# Surrogate-model predictions for materials that may not exist

[ML-r2SCAN+rVV10] Ir(111) deposited on BN(110) (zinc blende structure) (remark: this method failed a lab check): work of separation = 1.9 J/m²
[ML-r2SCAN+rVV10] Pb(001) on BaO-ended BaTiO3(001) (cubic perovskite structure) (remark: this method failed a lab check): work of separation = 0.4 J/m²
[ML-r2SCAN+rVV10] Sn(100) deposited on ZrO2(100) (polar orthorhombic hafnia structure) (remark: this method failed a lab check): work of separation = 0.5 J/m²
[ML-r2SCAN+rVV10] Cu3Au(111) deposited on YF3(111) (β-YF3 structure) (remark: this method failed a lab check): work of separation = 0.5 J/m²
[ML-r2SCAN+rVV10] Rh(001) deposited on Pd-terminated PdCoO2(0001) (delafossite structure) (remark: this method failed a lab check): work of separation = 4.9 J/m²
[ML-r2SCAN+rVV10] CuZn(110) deposited on ReB2(11−20) (rhenium diboride structure) (remark: this method failed a lab check): work of separation = 3.8 J/m²
[ML-r2SCAN+rVV10] Na(110) on Ga2O3(11−20) (corundum structure) (remark: this method failed a lab check): work of separation = 1.3 J/m²
[ML-r2SCAN+rVV10] Pb(111) on Ti-ended CaTiO3(010) (orthorhombic perovskite structure) (remark: this method failed a lab check): work of separation = 0.5 J/m²
[ML-r2SCAN+rVV10] Al(111) on MgF2(110) (rutile structure) (remark: this method failed a lab check): work of separation = 0.4 J/m²
[ML-r2SCAN+rVV10] Pd(001) deposited on RuB2(110) (ruthenium diboride structure) (remark: this method failed a lab check): work of separation = 4.2 J/m²
[ML-r2SCAN+rVV10] Cr(110) on TiSi-ended Ti5Si3(0001) (Mn5Si3 structure) (remark: this method failed a lab check): work of separation = 3.7 J/m²
[ML-r2SCAN+rVV10] Pb(111) on TaN-ended TaN(0001) (ε-TaN structure) (remark: this method failed a lab check): work of separation = 1.1 J/m²